Output of a DFT surrogate for known or invented materials:

Q: What does ML-r²SCAN+rVV10 give for amorphous Si0.86Ga0.14OxNy (N/(N+O) = 0.09) (remark: a learned potential made the glass)?
A: The density is 2.55 g/cm³.

Q: What does ML-r²SCAN+rVV10 give for amorphous Al86Hf11Sr3 oxide (remark: a learned potential made the glass)?
A: The density is 4.12 g/cm³.

Task: estimate the ML-r²SCAN+rVV10 result for amorphous Si0.53Al0.38Ba0.09OxNy (N/(N+O) = 0.1) (remark: a learned potential made the glass).
Answer: density 2.94 g/cm³

Q: What does ML-r²SCAN+rVV10 give for amorphous Pb51Al26La23 oxide (remark: a learned potential made the glass)?
A: The density is 6.78 g/cm³.